Estimates, from a fitted model

Each compound, then its ML-estimated Debye temperature Θ_D [K]
CaAl9Pd2: 412
As<sub>2</sub>In<sub>5</sub>P<sub>2</sub>Sb: 248
FeBr(CO)4: 240
Ni<sub>0.99</sub>Co<sub>0.01</sub>Se: 281
EuHO<sub>12</sub>Sb<sub>4</sub>: 424
HoGa2Ir3: 312
YTmGa6Sn6: 240
Fe<sub>4</sub>Rb<sub>7</sub>Se<sub>8</sub> (C2/c): 163
EuSiP: 313
Ce<sub>3</sub>Mo<sub>3</sub>N: 223
CoOsPV: 363
FeNi<sub>2</sub>Ta (Fm-3m): 360
Nb1.64Ru0.36: 350
Bi<sub>2</sub>Pd<sub>3</sub>Si: 176
LaO<sub>3</sub>: 369
SrCu<sub>2</sub>As<sub>1.9</sub>Sb<sub>0.1</sub>: 251
Cu0.515Ag0.496Dy0.0102In1.0128Te1.966: 175
Cd2Re2S7 (Fd-3m): 268
MoSSb: 305
Sr3OsO6: 357
NiPYb: 301
Pd3PrSe4: 226
IrSe: 232
In<sub>12</sub>La<sub>16</sub>Pd (P-62m): 180